Estimated by a model fitted to DFT

surrogate r2SCAN+rVV10 predicts that the WC (10$\bar{1}$1) [P$\bar{6}$m2]/Y$_{2}$BiO$_{2}$ (001) [I4/mmm] interface has a work of separation of 2.79 J m⁻².